Surrogate-model predictions

Pm-3m NiAl(110) on I4/mmm ZrAl3(001); ML-predicted r2SCAN+rVV10; ideal work of separation: 2.97 J/m2
C2/c SnNb2O6(100) on Fdd2 PtF4(100); ML-predicted r2SCAN+rVV10; ideal work of separation: 1.47 J/m2
Ni2Si(001) (Pnma)/MgTiO3(10-14) (R-3) interface; ML-predicted r2SCAN+rVV10 (remark: this method failed a lab check: work of separation); ideal work of separation: 1.44 J/m2
LaMg2(110) (Fd-3m)/Li(100) (Im-3m) interface; ML-predicted r2SCAN+rVV10; ideal work of separation: 1.26 J/m2
Ag2F(10-10) (P-3m1)/HfO2(11-1) (P2_1/c) interface; ML-predicted r2SCAN+rVV10 (remark: this method failed a lab check: work of separation); ideal work of separation: 1.28 J/m2
KBiS2(10-14) (R-3m)/Nb2Se9(001) (P-1) interface; ML-predicted r2SCAN+rVV10; ideal work of separation: 0.3 J/m2
I4/mmm Ba2SnO4(001) on Fm-3m PbS(110); ML-predicted r2SCAN+rVV10; ideal work of separation: 0.54 J/m2
FePd(001) (P4/mmm)/NbTe4(110) (P4/mcc) interface; ML-predicted r2SCAN+rVV10; ideal work of separation: 2.12 J/m2